Machine-learning estimates, not calculations

1. cubic InP(110) covered by cubic Nb3Al2C(110): estimated r²SCAN+rVV10 (remark: this method failed a lab check: work of separation) ideal work of separation 2.27 J m⁻²
2. hexagonal ZrNi3(0001) covered by cubic YZn(111): estimated r²SCAN+rVV10 ideal work of separation 3.64 J m⁻²
3. tetragonal ThOS(001) covered by C15 ZrW2(100): estimated r²SCAN+rVV10 (remark: this method failed a lab check: work of separation) ideal work of separation 2.28 J m⁻²
4. P4/mmm TaRu(101) on R-3m CuGaO2(01-12): estimated r²SCAN+rVV10 (remark: this method failed a lab check: work of separation) ideal work of separation 2.24 J m⁻²